{"formula": "amorphous Lu53Zn30Ca12Y5 oxide", "xc": "ML-r²SCAN+rVV10", "remark": "a learned potential made the glass", "elastic modulus [GPa]": 101}
{"formula": "La0.79W0.21O1.815 glass", "xc": "ML-r²SCAN+rVV10", "remark": "a learned potential made the glass", "elastic modulus [GPa]": 71}
{"formula": "As44Si56 glass", "xc": "ML-r²SCAN+rVV10", "remark": "a learned potential made the glass", "elastic modulus [GPa]": 66}
{"formula": "amorphous Sb21Ga22Ge9Te48", "xc": "ML-r²SCAN+rVV10", "remark": "a learned potential made the glass", "elastic modulus [GPa]": 29.2}
{"formula": "H66W34 glass (2.156 g/cm3)", "xc": "ML-r²SCAN+rVV10", "remark": "a learned potential made the glass", "elastic modulus [GPa]": 186}
{"formula": "Si0.69Zr0.21Y0.1OxNy glass (N/(N+O) = 0.3)", "xc": "ML-r²SCAN+rVV10", "remark": "a learned potential made the glass", "elastic modulus [GPa]": 117}
{"formula": "amorphous Ti42Ba22Se36", "xc": "ML-r²SCAN+rVV10", "remark": "a learned potential made the glass", "elastic modulus [GPa]": 43.3}
{"formula": "amorphous Ga40Zn33B27 oxide", "xc": "ML-r²SCAN+rVV10", "remark": "a learned potential made the glass", "elastic modulus [GPa]": 85}